Machine-learning estimates, not calculations

estimated DFT-HSE06 gives a Ca–Sb defect pair (Ca_Ge–Sb_Si) in zinc blende Si0.5Ge0.5 (chemically ordered alloy) a binding energy for Ca_Ge²⁻ + Sb_Si⁺ -> (Ca_Ge–Sb_Si)⁻ (energy released on pairing) of 0.97 eV.